crystal & functional & remark & predicted Tauc band gap [eV] \\
\hline
melt-quenched amorphous (Al$_2$O$_3$)$_{0.73}$(La$_2$O$_3$)$_{0.27}$ & ML-r²SCAN with HSE06's shift & a learned potential made the glass; this method failed a lab check & 6.09 \\
melt-quenched amorphous (GeO$_2$)$_{0.77}$(ZrO$_2$)$_{0.23}$ & ML-r²SCAN with HSE06's shift & a learned potential made the glass; this method failed a lab check & 5.04 \\
melt-quenched amorphous (Ta$_2$O$_5$)$_{0.693}$(HfO$_2$)$_{0.246}$(Al$_2$O$_3$)$_{0.061}$ & ML-r²SCAN with HSE06's shift & a learned potential made the glass; this method failed a lab check & 4.73 \\
amorphous Al82Si14Hf4 oxide & ML-r²SCAN with HSE06's shift & a learned potential made the glass; this method failed a lab check & 5.94 \\
melt-quenched amorphous 41.8Al$_2$O$_3$·46.8MgO·11.3SiO$_2$ & ML-r²SCAN with HSE06's shift & a learned potential made the glass; this method failed a lab check & 5.20 \\
amorphous Al56Sr37Co7 oxide & ML-r²SCAN with HSE06's shift & a learned potential made the glass; this method failed a lab check & 4.61 \\
amorphous Ca56B23Al21 oxide & ML-r²SCAN with HSE06's shift & a learned potential made the glass; this method failed a lab check & 5.60 \\
melt-quenched amorphous In$_{0.9}$Ca$_{0.1}$O$_{0.383}$N$_{0.711}$ & ML-r²SCAN with HSE06's shift & a learned potential made the glass; this method failed a lab check & 1.49 \\